Machine-learning estimates, not calculations

| Compound | Method | Remark | Work of interfacial separation [J m⁻²] |
|---|---|---|---|
| tetragonal Nb3B2(100)/hexagonal BaAgSb(10-12) interface | ML-predicted r²SCAN+rVV10 | this method failed a lab check: work of separation | 2.14 |
| vacancy-ordered double perovskite Cs2ZrCl6(110)/post-perovskite CaPtO3(110) interface | ML-predicted r²SCAN+rVV10 | - | 0.67 |